Calculated results with some random noise added

* hafnium oxide HfO2 in Pca21, defect pair of a F substitutional on O and an Al substitutional on Hf: approximate DFT-HSE06 (2−/0) level relative to the valence band maximum 5.44 eV